1. Fe<sub>2</sub>YLaAs<sub>3</sub>P (Pm): ML-DFT (r2SCAN) magnitude of the spin polarization at the Fermi level 0.4 %